La7Cu3S6O9 [Cm]
functional: ML-B3LYP
ε∞: 5.87

Ge2(CN2)N2 [Aea2]
functional: ML-DFT-r2SCAN
ε∞: 3.79

Na2BeHfO4 [C2/m]
functional: ML-DFT-HSE06
ε∞: 3.08

NaGaSe2 [P-62m]
functional: ML-DFT-r2SCAN
ε_elec from r2SCAN: 5.31

Al2BiAs [P-4m2]
functional: ML-DFT-r2SCAN
ε_elec from r2SCAN: 11.1

K4Si8SnO20 [P3221]
functional: ML-DFT-r2SCAN
ε_elec from r2SCAN: 2.47

Ni2Mo3O12 [P21]
functional: ML-HSE06, on the structure from r²SCAN+U
ε∞: 3.95

LiMgAl3Si9O24 [R3]
functional: ML-DFT-r2SCAN
ε_elec from r2SCAN: 2.29

La4CdWO10 [Pmma]
functional: ML-DFT-HSE06
ε∞: 4.23

Y2NiGeO6 [P21/c]
functional: ML-DFT-HSE06
ε∞: 4.12

Ba3FeMoO7 [I4mm]
functional: ML-DFT-HSE06
ε∞: 4.75

CaLa2ZrO6 [P21/c]
functional: ML-DFT-HSE06
ε∞: 4.05

SrSi2O5 [Cmce]
functional: ML-DFT-r2SCAN
ε∞: 3.14

PtSnO4 [P21/m]
functional: ML-DFT-HSE06
ε∞: 5.28

Cu2SiS3 [Cmc21]
functional: ML-DFT-HSE06
ε∞: 6.66

Cs6LuMg3Al3Sn3S18 [P-1]
functional: ML-DFT-r2SCAN
ε∞: 3.89

Ac4AlGa3N8 [R-3c]
functional: ML-DFT-r2SCAN
ε∞: 7.11

MgTi2O4 [I41/a]
functional: ML-DFT-HSE06
ε∞: 4.16

KZnBO3 [P213]
functional: ML-DFT-r2SCAN
ε_elec from r2SCAN: 2.62

BaCaSn2P4 [I-4]
functional: ML-DFT-r2SCAN
ε∞: 9.0

Li4SnP10 [R3m]
functional: ML-DFT-r2SCAN
ε∞: 9.0

Ac3GaSe6 [Cmc21]
functional: ML-DFT-r2SCAN
ε_elec from r2SCAN: 6.00

Na2LiSb3O9 [P-1]
functional: ML-DFT-HSE06
ε∞: 3.12

Cs2MnSnO4 [I-42m]
functional: ML-PBEsol+U, on the structure from r²SCAN+rVV10
ε∞: 3.68

Zn5Si5Po4Te6Au10Se10 [Cc]
functional: ML-DFT-r2SCAN
ε_elec from r2SCAN: 12.0

Cs11Sn8BiPbAu2 [C2]
functional: ML-DFT-r2SCAN
ε∞: 7.40

Ca2Nb3V2InO15 [P21]
functional: ML-DFT-HSE06
ε∞: 4.70

KYAlIn4SbO12 [C2]
functional: ML-r²SCAN0
ε∞: 3.17

KLaNb4O12 [Pmn21]
functional: ML-DFT-HSE06
ε∞: 4.70

YSc3Si7GeC11 [Cm]
functional: ML-DFT-r2SCAN
ε_elec from r2SCAN: 8.7

TlHgCl3 [Pnma]
functional: ML-DFT-HSE06
ε∞: 4.09

Er2MgSe4 [Fd-3m]
functional: ML-DFT-HSE06
ε∞: 5.51